These calculated values have been blurred a little, so none is exact

We ran approximate hybrid DFT (HSE06) on a Ca atom occupying a Hf lattice site complexed with a Ti atom occupying a Hf lattice site (Ca_Hf–Ti_Hf) in monoclinic HfO₂ (remark: the host may rearrange around Ca_Hf–Ti_Hf(+2); the host may rearrange around Ca_Hf–Ti_Hf(+1)) and found that its E(1+/2+) - E_VBM is 0.27 eV.